* SiGe (Ge fraction 0.21875)/SiGe (Ge fraction 0.1875) interface on a (001) Si0.9375Ge0.0625 substrate: ML-HSE06 with spin–orbit coupling estimated band gap Eg of Si0.78125Ge0.21875 0.99 eV
* InAlAs (In fraction 0.375)/GaAsSb (Sb fraction 0.8125) interface on a (001) InP substrate: ML-HSE06 with spin–orbit coupling estimated band gap Eg of In0.375Al0.625As 1.61 eV